the potassium cadmium fluoride K2Cd3F8 [C2/m, no. 12] was studied in ML-r2SCAN meta-GGA, where its effective hole mass equals 10 mₑ.

Within ML-r²SCAN+rVV10, In4Zn5As4Te5 [Cmc21, no. 36] is found to have an effective hole mass of 0.5 mₑ.

C20H17YO8S2 [P1, no. 1] was studied in ML-r²SCAN+rVV10, where its effective hole mass equals 8 mₑ.

CsInCl2F2 [P4/mmm] was studied in ML-r²SCAN+rVV10, where its effective hole mass equals 2.2 mₑ.

Within ML-r2SCAN meta-GGA, Sn2Al3LuSr2O12 [Pnma, no. 62] is found to have an effective hole mass of 4 mₑ.

Within ML-r2SCAN meta-GGA, ScBa2O3Cl [P4/nmm, no. 129] is found to have an effective hole mass of 2.2 mₑ.

the potassium sodium tantalum oxide KNaTa2O6 [P4/mmm, no. 123] was studied in ML-r2SCAN meta-GGA, where its effective hole mass equals 2.0 mₑ.

Within ML-r²SCAN+rVV10, SrSbCuSe3 [Pnma, no. 62] is found to have an effective hole mass of 1.5 mₑ.

Within ML-r²SCAN+rVV10, the potassium cerium bismuth sulfide K4CeBi3S8 [R-3m, no. 166] is found to have an effective hole mass of 36 mₑ.

Within ML-r²SCAN+rVV10, Rb10Np2Si2TeS15 [C2] is found to have an effective hole mass of 13 mₑ.

C9H20O4S2 [P-1, no. 2] was studied in ML-r2SCAN meta-GGA, where its effective hole mass equals 12 mₑ.

Ba2AsF7 [P21/c, no. 14] was studied in ML-r²SCAN+rVV10, where its effective hole mass equals 11 mₑ.

the nickel neptunium tin oxide NiNpSn2O8 [Cmmm, no. 65] was studied in ML-r²SCAN+U, where its effective hole mass equals 14 mₑ.

Within ML-r²SCAN+rVV10, Zr7Pr7GeICl52 [P-1, no. 2] is found to have an effective hole mass of 16 mₑ.

Within ML-r²SCAN+rVV10, the rubidium thallium indium bromide Rb2TlInBr4 [P2/m, no. 10] is found to have an effective hole mass of 3.2 mₑ.

Within ML-r2SCAN meta-GGA, C8H4N16O2 [P21/c] is found to have an effective hole mass of 8 mₑ.

Within ML-r2SCAN meta-GGA, Cd2OSe [I-42d] is found to have an effective hole mass of 1.0 mₑ.

KTe2PRhAu [P-1, no. 2] was studied in ML-r²SCAN+rVV10, where its effective hole mass equals 0.7 mₑ.

Within ML-r2SCAN meta-GGA, the rubidium indium rhodium oxide Rb2InRhO4 [P-3m1, no. 164] is found to have an effective hole mass of 6 mₑ.

AlCuTeO6 [P42nm, no. 102] was studied in ML-r2SCAN meta-GGA, where its effective hole mass equals 1.9 mₑ.

Within ML-r2SCAN meta-GGA, MgIn2SnO6 [R3] is found to have an effective hole mass of 4 mₑ.

Within ML-r2SCAN meta-GGA, the praseodymium indium tungsten nitride Pr3InW2N8 [Cc, no. 9] is found to have an effective hole mass of 2.8 mₑ.

Within ML-r2SCAN meta-GGA, Tb2Na7H7S7O31 [P-1, no. 2] is found to have an effective hole mass of 28 mₑ.

Within ML-r2SCAN meta-GGA, RhGaNa7RbO7 [Cmcm, no. 63] is found to have an effective hole mass of 25 mₑ.

Within ML-r²SCAN+rVV10, AgH7C5O2 [P21/c] is found to have an effective hole mass of 3.1 mₑ.

Within ML-r²SCAN+rVV10, BiBa2SbS5 [Cmc21, no. 36] is found to have an effective hole mass of 0.6 mₑ.

Within ML-r2SCAN meta-GGA, HgBa2TeO6 [R-3, no. 148] is found to have an effective hole mass of 1.2 mₑ.

Within ML-r²SCAN+rVV10, SiSe3 [P21/c, no. 14] is found to have an effective hole mass of 1.8 mₑ.

Within ML-r2SCAN meta-GGA, Mg4CsB3N6 [Immm, no. 71] is found to have an effective hole mass of 2.0 mₑ.

TaBa3N3F2 [P63cm, no. 185] was studied in ML-r2SCAN meta-GGA, where its effective hole mass equals 2.9 mₑ.

Within ML-r2SCAN meta-GGA, Rb2BiP5O15 [Aem2, no. 39] is found to have an effective hole mass of 8 mₑ.

Within ML-HSE06 with spin-orbit coupling where it matters, averaged at 300 K, over all directions, TiCaO3 [P6322] is found to have an average hole effective mass (HSE06) of 2.3 mₑ.